Estimated by a model fitted to DFT

{"formula": "diamond", "case": "silicon atom occupying a carbon site paired with a F_i interstitial", "xc": "ML-HSE06", "charge-neutral pair binding energy [eV]": 0.55}
{"formula": "bixbyite In2O3", "sg": "Ia-3", "case": "Hf substituting for In next to Cl at a site normally held by O", "xc": "ML-estimated HSE06", "Fermi-level-dependent binding energy at mid-gap [eV]": -0.63}
{"formula": "HfO2", "sg": "Pca21", "case": "Mn_Hf-V_O complex", "xc": "ML-estimated HSE06", "neutral complex dissociation energy [eV]": 3.95}
{"formula": "4H-SiC", "case": "Sn_Si-W_C pair", "xc": "ML-estimated HSE06", "pair binding energy for a Fermi level at mid-gap [eV]": 0.09}
{"formula": "silicon", "case": "nearest-neighbor pair of palladium substituting for silicon and an Ag_Si substitution", "xc": "ML-estimated HSE06", "complex binding energy for total charge +1 [eV]": 1.55}
{"formula": "monoclinic ZrO2", "case": "complex of W substituting for Zr and the Sc-on-Zr substitution at nearest-neighbour separation", "xc": "ML-estimated HSE06", "complex binding energy for total charge 0 [eV]": 0.31}
{"formula": "wurtzite GaN", "case": "V_Ga-Cl_i pair", "xc": "ML-predicted HSE06", "pair binding energy for a Fermi level at the valence band's top [eV]": 2.33}
{"formula": "Hf0.5Zr0.5O2 in hafnia's polar orthorhombic form, with Hf and Zr in alternate (001) planes", "case": "I_O substitution paired with a Hf_i interstitial", "xc": "ML-predicted HSE06", "binding energy (positive if they attract) (I_O(+1) + Hf_i(0) → I_O–Hf_i(+1)) [eV]": 0.57}
{"formula": "bulk 2H-WS2", "case": "substitutional Ti on the W sublattice beside a Te_S substitution", "xc": "surrogate HSE06", "binding energy of the -1 complex [eV]": 0.18}
{"formula": "cubic BN", "case": "one Si atom in place of a host B atom adjacent to the Cd-on-B substitution", "xc": "surrogate HSE06", "binding energy with pair and constituents neutral [eV]": 5.28}
{"formula": "InGaZnO4", "sg": "P2/m", "case": "single Mg atom replacing In paired with the Al-on-In substitution at nearest-neighbour distance, an ordered alloy", "xc": "surrogate HSE06", "reaction energy gain for Al_In(0) + Mg_In(-1) → Al_In–Mg_In(-1) [eV]": 0}